Estimates for ideal, clean interfaces

Re(0001) on ScB2(10−11) (aluminium diboride structure) / ML-estimated r2SCAN+rVV10 (remark: this method has passed no lab check, and failed one on pairs that react) / work of separation: 3.89 J/m²
tetragonal BaTiO₃(100) with a SrTiO₃(110) overlayer / ML-estimated r2SCAN+rVV10 / work of separation: 1.52 J/m²
Rh(100) with a Pd₄S(001) overlayer / ML-estimated r2SCAN+rVV10 / work of separation: 4.24 J/m²
Hf-terminated HfB₂(0001) (aluminium diboride structure) covered by Al(001) / ML-estimated r2SCAN+rVV10 (remark: this method has passed no lab check, and failed one on pairs that react) / work of separation: 4.04 J/m²
TlI(001) with a KNdTe₂(101̄4) overlayer / ML-estimated r2SCAN+rVV10 / work of separation: 0.44 J/m²
Mg₂SiO₄(010) with a LiZn(110) overlayer / ML-estimated r2SCAN+rVV10 (remark: this method failed a lab check: work of separation) / work of separation: 1.47 J/m²
TiB(210) (FeB structure) covered by V(110) / ML-estimated r2SCAN+rVV10 (remark: this method has passed no lab check, and failed one on pairs that react) / work of separation: 4.79 J/m²
TiC(100) with an Al(111) overlayer / ML-estimated r2SCAN+rVV10 / work of separation: 2.09 J/m²
MoO₃(100) with a SrNbO₃(100) overlayer / ML-estimated r2SCAN+rVV10 (remark: this method failed a lab check: work of separation) / work of separation: 3.3 J/m²
Ti₃InN(100) with an AuSn(101̄0) overlayer / ML-estimated r2SCAN+rVV10 / work of separation: 2.29 J/m²
CuAu(101) on Al2SiO5(101) (andalusite structure) / ML-estimated r2SCAN+rVV10 (remark: this method failed a lab check: a work of adhesion's change between two substrates) / work of separation: 0.71 J/m²
LaRu₂(100) with a NbPd₃(001) overlayer / ML-estimated r2SCAN+rVV10 / work of separation: 4.39 J/m²
Im-3m Cr(110) on I-4 ZnIn2Te4(100) / ML-estimated r2SCAN+rVV10 (remark: this method failed a lab check: work of separation) / work of separation: 1.4 J/m²
CaMgC₂O₆(101̄4) with a MgB₂(101̄0) overlayer / ML-estimated r2SCAN+rVV10 (remark: this method failed a lab check: work of separation) / work of separation: 1.08 J/m²
Ga₂Te₅(101) with a Bi(0001) overlayer / ML-estimated r2SCAN+rVV10 (remark: this method failed a lab check: work of separation) / work of separation: 0.32 J/m²
TiC(100) with a ScB₁₂(110) overlayer / ML-estimated r2SCAN+rVV10 / work of separation: 3.71 J/m²
CaWO₄(112) with a NiTe₂(0001) overlayer / ML-estimated r2SCAN+rVV10 (remark: this method failed a lab check: work of separation) / work of separation: 0.31 J/m²
Co₂FeGa(111) with an Al(111) overlayer / ML-estimated r2SCAN+rVV10 / work of separation: 4.23 J/m²
HfSe₃(001) with an YGa₂(0001) overlayer / ML-estimated r2SCAN+rVV10 (remark: this method failed a lab check: work of separation) / work of separation: 2.47 J/m²
NbO(100) with a NbIr₃(100) overlayer / ML-estimated r2SCAN+rVV10 / work of separation: 5.42 J/m²
P4/mmm FePt(101) on C2/m Hf2Te(100) / ML-estimated r2SCAN+rVV10 / work of separation: 2.67 J/m²
CaTiO₃(100) (orthorhombic perovskite structure) covered by Rh(111) / ML-estimated r2SCAN+rVV10 (remark: this method failed a lab check: a work of adhesion's change between two substrates) / work of separation: 1.16 J/m²
NaCl(100) with a bcc W(100) overlayer / ML-estimated r2SCAN+rVV10 (remark: this method failed a lab check: work of separation) / work of separation: 0.47 J/m²
CaCrO₄(110) with a PtS(110) overlayer / ML-estimated r2SCAN+rVV10 / work of separation: 0.61 J/m²
LaFeO₃(100) with a PbTe(110) overlayer / ML-estimated r2SCAN+rVV10 / work of separation: 0.65 J/m²
Fm-3m CoSi2(111) on R-3m RbPrSe2(0001) / ML-estimated r2SCAN+rVV10 (remark: this method failed a lab check: work of separation) / work of separation: 0.42 J/m²
Ni₃P(100) with a RuAl(100) overlayer / ML-estimated r2SCAN+rVV10 / work of separation: 4.88 J/m²
P-3m1 Ti2O(0001) on R32 Ni3Se2(10-11) / ML-estimated r2SCAN+rVV10 / work of separation: 3.48 J/m²
Cu(001) on TiAl-ended Ti3AlC(001) (antiperovskite structure) / ML-estimated r2SCAN+rVV10 (remark: this method has passed no lab check, and failed one on pairs that react) / work of separation: 3.07 J/m²
BeSiN₂(010) with a V₂GaC(0001) overlayer / ML-estimated r2SCAN+rVV10 (remark: this method failed a lab check: work of separation) / work of separation: 3.39 J/m²
Fd-3m LaRh2(100) on Cmcm ZrSi2(001) / ML-estimated r2SCAN+rVV10 / work of separation: 3.48 J/m²
HfS₂(0001) with an InN(0001)B overlayer / ML-estimated r2SCAN+rVV10 / work of separation: 0.36 J/m²